Surrogate-model predictions

compound	method	remark	work of separation [J m-2]
Fm-3m BaF2(110) on Pm-3m BaZrO3(100)	ML-r2SCAN+rVV10	-	1.31
V3Sn(111)/Li2Te(111) junction	ML-r2SCAN+rVV10	this method failed a lab check: work of separation	1.03